These calculated values have been blurred a little, so none is exact.

Approximate r2SCAN+rVV10 puts the separation work for a film of I4_1md NbAs(101) on P6_3/mmc Zr(10-10) at about 3.5 J/m2.
The approximate r2SCAN+rVV10 number for the separation work of a film of Pm-3m SrHg(110) on Pnma Sb2S3(100) (remark: this method failed a lab check: work of separation) is about 1.70 J/m2.
In the case of a film of Pbcn Mo2C(010) on Fd-3m YNi2(110), the separation work from approximate r2SCAN+rVV10 is about 3.74 J/m2.
For the separation work for a film of P4/mmm MnPt(101) on P4_2/mnm TiO2(100) (remark: this method failed a lab check: work of separation), the approximate r2SCAN+rVV10 value is about 1.0 J/m2.
The approximate r2SCAN+rVV10 result for the separation work of a film of C2/m TaSb2(001) on Pbcn MgTe2O5(001) (remark: this method failed a lab check: work of separation) is about 3.4 J/m2.
